Calculated results with some random noise added

compound; system; method; binding energy of the neutral pair [eV]
monoclinic HfO2; nearest-neighbour pair of one Si atom in place of a host Hf atom and the In_Hf substitutional defect; approximate HSE06; 1.16